Machine-learning estimates, not calculations

| Compound | Symmetry | Case | Theory | Result |
|---|---|---|---|---|
| polar orthorhombic HfO2 | - | Cu occupying one Hf site in the first coordination shell of substitutional P on the Hf site | surrogate HSE06 | defect-pair binding energy for Cu_Hf(-3) + P_Hf(+1) → Cu_Hf–P_Hf(-2) 1.28 eV |
| 3C-SiC | F-43m | extra, interstitial Cu atom paired with an extra, interstitial Na atom | estimated HSE06 | neutral-state association energy 0.95 eV |
| wurtzite ZnO | P63mc | complex of As replacing an O atom and a Ge_Zn substitution | surrogate HSE06 | binding energy in the neutral charge state 2.55 eV |
| bixbyite In2O3 | Ia-3 | Ga_In-Ni_In pair | estimated HSE06 | binding energy (positive if they attract) (Fermi level at the conduction band's bottom) 0 eV |